Estimated by a model fitted to DFT

monoclinic ZrO2 (P21/c, #14), antimony–beryllium complex (Sb(Zr)–Be(Zr))
functional: ML-estimated HSE
remark: shallow levels aren't counted
(2+/1+) double donor level above the valence band: 0.62 eV